Within ML-r2SCAN+rVV10, AgHgMnTe3 in P-1 is found to have a predicted band gap of 0.00 eV.
NaTcAg8Sn2Cl24 in C222 was studied in ML-r2SCAN meta-GGA, where its predicted band gap equals 0.00 eV.
Al6Ga6Co2Pd15Ru in P-3m1 was studied in ML-r2SCAN meta-GGA, where its predicted band gap equals 0.00 eV.
IrOs3Pt2W in P6_3/m was studied in ML-r2SCAN meta-GGA, where its predicted band gap equals 0.00 eV.
SrScO2(OH) in P2_1/c was studied in ML-r2SCAN meta-GGA, where its predicted band gap equals 4.63 eV.
Rb4SrCaCd2Hg2O8 in C2/m was studied in ML-r2SCANh, where its predicted band gap equals 3.04 eV.
Within ML-r2SCAN+rVV10, CaPb3I8 in R-3m is found to have a predicted band gap of 2.73 eV.
Within ML-r2SCAN+rVV10, USi2SbAsSe2 in Cmmm is found to have a predicted band gap of 0.00 eV.
Ca4InGeS5 in P-3m1 was studied in ML-r2SCAN meta-GGA, where its predicted band gap equals 0.47 eV.
Within ML-r2SCAN meta-GGA, Zn2Si4C3N in P6_3/m is found to have a predicted band gap of 0.00 eV.
YSc4Zn2Ni8Ru15 in R3m was studied in ML-r2SCAN meta-GGA, where its predicted band gap equals 0.00 eV.
Within ML-r2SCAN+rVV10, Bi2FeO4I in P4/mmm is found to have a predicted band gap of 1.22 eV.